Rough figures, taken from calculations and perturbed at random

crystal  space group  case  method  result
4H-SiC  -  point defect S_C  approximate HSE06  (2+/+) defect level above the top of the valence band 2.53 eV
wurtzite AlN  P63mc  N vacancy  approximate HSE06  (0/-) defect level above the top of the valence band 4.71 eV